Surrogate-model predictions for possibly hypothetical materials:

GaP/In<sub>0.125</sub>Al<sub>0.5</sub>Ga<sub>0.375</sub>As heterojunction grown on InP(001) by ML-HSE06 + spin-orbit coupling => estimated energy gap of GaP 0.78 eV